Estimates only: a machine-learned model predicted what each named method would give, and no value below is a calculation or measurement. Some random noise has been added.

Based on surrogate r2SCAN+rVV10, the relaxed work of separation for the Sb(0001)/Fe2P-type Pd2Si(11-21) junction incorporating an amount of O equivalent to 0.57 ML (remark: this method has passed no lab check, and failed one on pairs that react) is estimated at about 0.9 J/m2.
For the Ir(001)/zircon-type ZrSiO4(100) interface with F at an areal density of 10.1 nm^-2 (remark: this method failed a lab check: a work of adhesion's change between two substrates), the interfacial work of separation (both surfaces relaxed, impurity retained by the one that binds it more strongly) at the surrogate r2SCAN+rVV10 level of theory is 1.46 J/m².
Surrogate r2SCAN puts the work of separation after relaxation for rock salt-type BaO(001) covered first with F at a coverage of 2/3 ML and then with Na(110) (remark: not checked against measurements) at about 0.5 J/m2.
Entry for Au(111) on K-ended KMgF3(001) (cubic perovskite structure) with an amount of O equivalent to 0.38 ML between them (remark: this method failed a lab check: a work of adhesion's change between two substrates): surrogate r2SCAN+rVV10 film-substrate work of separation (including relaxation, with the impurity remaining on the surface where it is more stable) = about 0.3 J/m².
In the surrogate r2SCAN description of the Ni(001)/baddeleyite-type HfO2(001) junction incorporating 9.5 Ti atoms per square nanometre (remark: not checked against measurements), the work of adhesion (energy per area to part the interface into relaxed surfaces, leaving the impurity where the energy is lower) is 2.84 J/m².
Going by surrogate r2SCAN, the interfacial work of separation for the Tl(0001)/OsB2(110) (ruthenium diboride structure) interface with 6.7 Cl atoms per square nanometre (remark: not checked against measurements) should be 0.0 J/m2.
Applied to Rh(001) on SnO2(110) (rutile structure) with H at a coverage of 0.46 ML between them (remark: not checked against measurements), surrogate r2SCAN gives the relaxed interfacial work of separation as about 0.9 J/m².
Question: For the NiAl(110)/rock salt-type TiC(110) junction incorporating an amount of O equivalent to 1/4 ML (remark: this method has passed no lab check, and failed one on pairs that react), what is the relaxed separation energy per unit area in surrogate r2SCAN+rVV10? Answer: 3.34 J/m2.
The value we adopt for the surrogate r2SCAN+rVV10 relaxed work of separation (impurity left on the energetically preferred surface) of the Al(001)/Ga2O3(010) (β-gallia structure) boundary decorated with a sheet density of 1.0e15 F atoms per cm² (remark: this method failed a lab check: a work of adhesion's change between two substrates) is 1.8 J/m².
What does surrogate r2SCAN+rVV10 give for the relaxed work of adhesion of the Pb(111)/Pb-ended PbTiO3(100) (tetragonal perovskite structure) stack with Ti at 2.4 atoms per nm² between the layers (remark: this method failed a lab check: a work of adhesion's change between two substrates)? 0.5 J/m2.
Based on surrogate r2SCAN, the relaxed separation work (lower of the values for leaving the impurity on the film or on the substrate) for the interface between Cu(111) and tetragonal zirconia-type ZrO2(101) containing an amount of Cl equivalent to 1/2 ML (remark: not checked against measurements) is estimated at 0.3 J/m2.
The relaxed work of separation obtained with surrogate r2SCAN+rVV10 for Cu(001) deposited over 5.0 atoms of C per square nanometre on Al-ended 211 MAX-type V2AlC(0001) (remark: this method has passed no lab check, and failed one on pairs that react) is about 3.2 J/m².
Next is an overlayer of Au(111) on FeSi-type CoSi(110) with 0.45 ML of S at the buried interface (remark: this method has passed no lab check, and failed one on pairs that react), where surrogate r2SCAN+rVV10 puts the interfacial work of separation (both surfaces relaxed, impurity retained by the one that binds it more strongly) at 0.7 J/m².
